{"formula": "NiP on a Ge(100) substrate", "xc": "ML-r2SCAN meta-GGA", "energy per unit interface area [J/m²]": 1.1}
{"formula": "TiGa3 on a Si(111) substrate, with segregated F", "xc": "ML-r2SCAN meta-GGA", "energy per unit interface area [J/m²]": 0.0}
{"formula": "YAg on a Ga2AsSb(110) substrate", "xc": "ML-r2SCAN meta-GGA", "energy per unit interface area [J/m²]": -1.2}
{"formula": "Ni2Si on an InP(100) substrate", "xc": "ML-r2SCAN meta-GGA", "energy per unit interface area [J/m²]": 1.2}
{"formula": "NbPd3 on an InAlP2(110) substrate", "xc": "ML-r2SCAN meta-GGA", "energy per unit interface area [J/m²]": 0.4}
{"formula": "ZrCr2 on a F-terminated diamond(100) substrate", "xc": "ML-r2SCAN meta-GGA", "energy per unit interface area [J/m²]": -1.8}
{"formula": "MoNi3 on a Ge(110) substrate", "xc": "ML-r2SCAN meta-GGA", "energy per unit interface area [J/m²]": 0.6}
{"formula": "Rh on a BP(001) substrate", "xc": "ML-r2SCAN meta-GGA", "energy per unit interface area [J/m²]": 0.3}
{"formula": "Cd on a CdTe(001) substrate", "xc": "ML-r2SCAN meta-GGA", "energy per unit interface area [J/m²]": 0.4}
{"formula": "ScGa on an AlGaAs2(110) substrate", "xc": "ML-r2SCAN meta-GGA", "energy per unit interface area [J/m²]": -0.2}
{"formula": "CrP2 on a Si(110) substrate, with segregated Zr", "xc": "ML-r2SCAN meta-GGA", "energy per unit interface area [J/m²]": 0.6}
{"formula": "SrSi on an InAlAs2(001) substrate", "xc": "ML-r2SCAN meta-GGA", "energy per unit interface area [J/m²]": -0.6}
{"formula": "AuSb2 on BP(001)", "xc": "ML-r2SCAN meta-GGA", "energy per unit interface area [J/m²]": 1.0}
{"formula": "NbRh3 on a SiGe(110) substrate", "xc": "ML-r2SCAN meta-GGA", "energy per unit interface area [J/m²]": -0.4}
{"formula": "Re on an AlGaN2(0001) substrate", "xc": "ML-r2SCAN meta-GGA", "energy per unit interface area [J/m²]": 2.2}
{"formula": "IrO2 on an AlAs(110) substrate", "xc": "ML-r2SCAN meta-GGA", "energy per unit interface area [J/m²]": -5.0}